Values estimated by a neural network (not calculations).

compound	theory	remark	static k value
Sn24Ge16Se60 glass (at.%)	ML-r2SCAN	a learned potential made the glass	21
amorphous Sn52As29In19 oxide	ML-r2SCAN	a learned potential made the glass	13
(HfO2)0.85(SiO2)0.114(Al2O3)0.036 glass	ML-r2SCAN	a learned potential made the glass	16
(ZnO)0.891(WO3)0.073(Ga2O3)0.036 glass	ML-r2SCAN	a learned potential made the glass	14
(In2O3)0.406(SnO2)0.29(WO3)0.261(Ga2O3)0.043 glass	ML-r2SCAN	a learned potential made the glass	16
(GeO2)0.626(HfO2)0.257(Ga2O3)0.117 glass	ML-r2SCAN	a learned potential made the glass	10
amorphous Ge26As3Se31Te40	ML-r2SCAN	a learned potential made the glass	16
Ge25As27Te29Se19 glass (at.%)	ML-r2SCAN	a learned potential made the glass	17
amorphous Ga16Ge24Se60	ML-r2SCAN	a learned potential made the glass	12
(Al2O3)0.62(Nb2O5)0.38 glass	ML-r2SCAN	a learned potential made the glass	14
amorphous Hf74W26 oxynitride with 18% N	ML-r2SCAN	a learned potential made the glass	19
(Ta2O5)0.79(Al2O3)0.21 glass	ML-r2SCAN	a learned potential made the glass	15
(TeO2)0.644(TiO2)0.226(La2O3)0.073(Al2O3)0.056 glass	ML-r2SCAN	a learned potential made the glass	20
amorphous Si44Li39Ba17 oxide	ML-r2SCAN	a learned potential made the glass	8
(SiO2)0.758(B2O3)0.149(K2O)0.093 glass	ML-r2SCAN	a learned potential made the glass	4.6
Si0.76B0.24O0.72N0.78 glass	ML-r2SCAN	a learned potential made the glass	5.7
(HfO2)0.658(La2O3)0.302(Ta2O5)0.04 glass	ML-r2SCAN	a learned potential made the glass	22
(SnO2)0.621(ZnO)0.23(Ga2O3)0.08(In2O3)0.069 glass	ML-r2SCAN	a learned potential made the glass	14
amorphous Hf73Al27 oxide	ML-r2SCAN	a learned potential made the glass	17
Al0.57Y0.43O0.77N0.49 glass	ML-r2SCAN	a learned potential made the glass	15
(HfO2)0.49(SiO2)0.22(BaO)0.16(TiO2)0.13 glass	ML-r2SCAN	a learned potential made the glass	14
amorphous Zn61Mg33Al6 oxide	ML-r2SCAN	a learned potential made the glass	11
Ti0.58Hf0.42O1.22N0.52 glass	ML-r2SCAN	a learned potential made the glass	29
(TiO2)0.529(La2O3)0.257(Nb2O5)0.213 glass	ML-r2SCAN	a learned potential made the glass	25
As23Te36Se41 glass (at.%)	ML-r2SCAN	a learned potential made the glass	19
amorphous Zn49Ge26In25 oxide	ML-r2SCAN	a learned potential made the glass	13
amorphous Si31As20Se49	ML-r2SCAN	a learned potential made the glass	7.3
Si0.88B0.12O1.18N0.51 glass	ML-r2SCAN	a learned potential made the glass	4.8
amorphous Si41Ca38Zr15Ti6 oxide	ML-r2SCAN	a learned potential made the glass	11
amorphous Al88Ti12 oxynitride with 20% N	ML-r2SCAN	a learned potential made the glass	11
ZrO2–SnO2 glass (69 mol% ZrO2, 31 mol% SnO2)	ML-r2SCAN	a learned potential made the glass	20
amorphous Mo43Hf40Zr17 oxynitride with 55% N	ML-r2SCAN	a learned potential made the glass	26